Surrogate-model predictions

| Compound | Space group | System | Functional | Result |
|---|---|---|---|---|
| monoclinic ordered Hf0.5Zr0.5O2 | No. 7 | nearest-neighbor N_O–Se_O pair, an ordered alloy | ML-HSE06 | binding energy Eb for Fermi level at the host's own trapped hole's level (positive means attraction) -2.89 eV |
| diamond cubic elemental silicon | - | nearest-neighbor Fe_i–H_i pair | ML-estimated HSE06 | binding energy Eb for Fe_i[+] + H_i[-] ⇌ (Fe_i–H_i)[0] (positive means attraction) 1.53 eV |
| monoclinic ZrO2 | P21/c | As on Zr's site next to Sc on Zr's site | ML-HSE06 | binding energy Eb for As_Zr[+] + Sc_Zr[-] ⇌ (As_Zr–Sc_Zr)[0] (positive means attraction) 0.35 eV |
| InGaZnO₄ | P2/m, No. 10 | substitutional Br impurity at the O site neighboring a substitutional K impurity at the Zn site, chemically ordered alloy | ML-predicted HSE06 | binding energy Eb for Br_O[+] + K_Zn[-] ⇌ (Br_O–K_Zn)[0] (positive means attraction) 0.68 eV |
| bixbyite diindium trioxide | No. 206 | nearest-neighbor Ba_In–Zn_In pair | ML-predicted HSE06 | binding energy Eb for neutral defects (positive means attraction) 1.15 eV |
| wurtzite beryllium monoxide | - | nearest-neighbor Cu_Be–Va_O pair | ML-estimated HSE06 | binding energy Eb for Cu_Be[-] + Va_O[2+] ⇌ (Cu_Be–Va_O)[+] (positive means attraction) 3.48 eV |
| 4H-carborundum | - | nearest-neighbor C_Si–Ge_C pair | ML-HSE06 | binding energy Eb for Fermi energy at the conduction band edge (positive means attraction) 1.46 eV |
| alpha-aluminum(III) oxide | - | nearest-neighbor Fe_Al–Y_Al pair | estimated HSE06 | binding energy Eb for neutral defects (positive means attraction) 0.17 eV |